Estimates, from a fitted model

Columns: ML-estimated volume per atom [Å³]; ML-estimated formation enthalpy [eV/atom]
LaO8TmW2 13.25 -2.96
K2PdN4Cl2O8 16.73 -0.70
Eu3Al2Ge3 24.5 -0.70
Co3GaSn2 15.68 -0.19
CuNiO4Zr 10.84 -2.21
KBF6 14.18 -2.48
LiHoNiMoO6 10.86 -2.46
Li2Si 15.75 -0.25
Li2Yb2Ga2O7 11.20 -2.86
TiFeB 10.52 -0.66
Sb2Gd2O9 13.18 -2.61
LiCdCuGeSe4 23.5 -0.63
Pd6H5HoO8 10.54 -1.04
CsAg2SbSe4 30.7 -0.43
Zn2TiOYb6 25.0 -0.74
Mg3AsF3 14.38 -2.71
GeRuTb 18.71 -0.75
TlCaV3O9 15.48 -2.43
Zr0.9N0.1O2 [P4_2/mnm] 11.67 -3.53
RbHgSi3O3N3 14.04 -1.70
Cs2SbPO6 [Pnma] 18.62 -2.24
CsSc2F6 15.93 -3.86
EuI3O12 15.07 -0.78
Cd3B7ClO13 10.26 -2.35